Every entry in this file is a machine-learned estimate of what the listed functional would return, not a calculated or measured result. Some random noise has been added.

Result for Zr at an interstitial site trapped by the NV cluster in silicon-I (remark: all defects neutral), ML-predicted HSE06 hybrid DFT level, stepwise interstitial binding energy: 4.2 eV.
We consider Na on Si's site next to interstitial vanadium in zinc-blende SiGe (F-43m, an ordered alloy), for which the ML-predicted HSE06 hybrid DFT pair binding energy for neutral pair from neutral constituents (energy released on pairing) is 2.0 eV.
The table lists the ML-predicted HSE06 hybrid DFT binding energy (positive if they attract) (between neutral defects) for Pd at a substitutional site next to Sb at a substitutional site in α-germanium as 1.3 eV.
If ML-predicted HSE06 hybrid DFT is used for Cl at an interstitial site attached to the dopant-decorated vacancy SiV in diamond-cubic Ge (Fd-3m), the resulting trap binding energy (last interstitial only, all species neutral, positive if trapped) is about 3.1 eV.
In the case of a vacancy of Ge next to vanadium on Si's site in zinc-blende SiGe (F-43m, an ordered alloy), the binding energy (positive if they attract) (between neutral defects) from ML-predicted HSE06 hybrid DFT is 2.44 eV.
The ML-predicted HSE06 hybrid DFT value of the pairing energy (neutral pair from neutral constituents, positive means attraction) for the Al-As pair (Al_{Ge}–As_{Ge}) in germanium (Ge) is 1.22 eV.
ML-predicted HSE06 hybrid DFT | Ca_Si–Ti_i in diamond cubic Si (No. 227) | binding energy Eb for neutral pair from neutral constituents (positive if bound) | 2.48 eV
The short answer is that the ML-predicted HSE06 hybrid DFT binding energy for neutral defects (energy released on pairing) for the (Au_{Si} + H_{i}) complex in zinc-blende SiGe (an ordered alloy) is 1.9 eV.
The predicted cluster binding energy (isolated neutral vacancy and dopants minus the neutral cluster) for the vacancy-dopant cluster TeAlV in diamond-cubic Ge (Fd-3m), using ML-predicted HSE06 hybrid DFT, is 3.6 eV.
Turning to Cr on Si's site next to interstitial Fe in zinc-blende SiGe (F-43m, an ordered alloy), the ML-predicted HSE06 hybrid DFT association energy for neutral pair from neutral constituents (positive means attraction) amounts to 1.93 eV.
